Estimates, from a fitted model

For each compound: ML-estimated band gap [eV]; ML-estimated melting point T_m [K]
Gd12O20Si = 5.79, 2344
Ag3CrSe3 (R3c) = 0.98, 945
As4Ba3H2O14 = 5.00, 1163
MoTe1.8Se0.2 = 0.91, 1422
Cs2Er3PS10Zn2 = 2.97, 1403
Sn2SbS1.75Se0.25Cl3 = 1.94, 645
MgZn2As2 = 1.10, 1368
Ga4Li6S18Sn3Zn3 = 3.06, 1198
Li0.2Na0.8Br = 6.84, 894
Nb2PdS6 (C2/m) = 0.81, 1440
Cu2Cd0.4Hg0.6SnSe3S = 0.77, 1014
Ba2Mg0.2Co0.8MoO6 = 1.76, 1879
Ba4P4Si = 1.34, 1616
CsSe3V = 0.90, 944
Rb2Hg3Se4 = 1.95, 945
CaZn0.95Ba0.05S2 (Pnma) = 3.43, 1495